Surrogate-model predictions

| Formula | Symmetry | System | Theory | Remark | Result |
|---|---|---|---|---|---|
| zinc-blende SiGe | F-43m | Al on Ge's site next to Ga on Si's site, an ordered alloy | ML-HSE06 | shallow levels aren't counted | E_CBM - E(0/-) 0.98 eV |
| 3C-SiC | - | interstitial W diffusion, +3 charge state | estimated r²SCAN | - | migration barrier 2.26 eV |